Rough figures, taken from calculations and perturbed at random

* cubic Y2O3, oxygen vacancy: approximate HSE (2+/+) double donor level above the valence band 2.54 eV